SnPdVO6 (No. 102) was studied in ML-r2SCAN+U, where its CBM effective mass equals 1.80 m0. Within ML-r2SCAN meta-GGA, a HfCu2S3(110) slab (No. 9) is found to have a surface formation energy of 0.41 J m⁻². Within ML-r2SCAN meta-GGA, AuGa2Zr2La (No. 5) is found to have a K_0 of 96 GPa. CaCdZnSb2 (P3m1) was studied in ML-r2SCAN meta-GGA, where its electronic contribution to the dielectric constant equals 14.5. NaTlCaF6 (P42nm) was studied in ML-r2SCAN meta-GGA, where its CBM effective mass equals 0.87 m0. Within ML-r2SCAN+rVV10 with HSE06 band edges, the PdTe2–monolayer HfS2 interface (remark: this method failed a lab check) is found to have an electron injection barrier of 0.29 eV. KTl3Cu4O4 (C2) was studied in ML-r2SCAN+U, where its CBM effective mass equals 0.65 m0. melt-quenched amorphous silicon yttrium aluminum oxynitride (Y/(Si+Y+Al) = 0.08, Al/(Si+Y+Al) = 0.04, N/(N+O) = 0.23) was studied in ML-r2SCAN with HSE06's shift (remark: a learned potential made the glass; this method failed a lab check), where its estimated E_Tauc equals 5.42 eV.